Surrogate-model predictions (not first-principles results).

We ran ML-r²SCAN+rVV10 on amorphous Ta64In36 oxide (remark: a learned potential made the glass) and found that its E$_{form}$ is -2.70 eV per atom.

When F at the O position (FO) in C$_{16}$H$_{12}$K$_2$O$_6$ (P2$_1$/c) is calculated with ML-r²SCAN+rVV10 with HSE06 band edges (remark: further charges may be stable), the (-/0) thermodynamic transition level above the valence band edge is 4.55 eV.

When Bi$_2$SnTe$_4$ (Cmcm) is calculated with ML-HSE06, the ε$_∞$ is 27.0.

When antisite Sr on the Li sublattice (SrLi) in SrLiP (P6$_3$/mmc) is calculated with ML-r²SCAN with HSE06 band edges (remark: further charges may be stable), the (0/+) thermodynamic transition level above the valence band edge is 1.78 eV.

We ran ML-r²SCAN+rVV10 on the (100) face of ScSb (scandium antimonide) (Pm$\bar{3}$m) and found that its E$_{vac}$ − E$_F$ is 4.75 eV.

We ran ML-HSE06 + spin-orbit coupling on a Cd$_{0.9375}$Mg$_{0.0625}$Se$_{0.5625}$Te$_{0.4375}$/CdSe$_{0.375}$S$_{0.625}$ heterostructure, coherently strained to (110)-oriented GaSb (remark: this method failed a lab check) and found that its CBM of the second layer relative to the first layer is -0.37 eV.

We ran ML-r²SCAN+rVV10 on the Bi(0001)/CoO-terminated PtCoO$_2$(01$\bar{1}$1) interface (remark: this method failed a lab check) and found that its work of separation is 1.20 J/m².

We ran ML-r²SCAN+rVV10 on amorphous Ge22Te57In21 (remark: a learned potential made the glass) and found that its density is 5.66 g/cc.

We ran ML-r²SCAN on crystalline PdRu/a-HfO$_2$, with 2 O/nm² at the interface (remark: a learned potential made the glass) and found that its W$_{sep}$ (unrelaxed) is 1.83 J/m².

We ran ML-r²SCAN+rVV10 with HSE06 band edges on the Cd(0001)/Mg$_2$SiO$_4$(100) interface and found that its Φ$_{Bn}$ is 3.17 eV.

When Rb$_{15}$Zn$_6$As$_6$Pt$_3$Au$_4$ (I$\bar{4}$m2) is calculated with ML-r²SCAN+rVV10, the formation energy is -0.45 eV per atom.

When Sc3InSe6 (Pna21) is calculated with ML-r²SCAN+rVV10, the electron band mass is 1.28 m_0.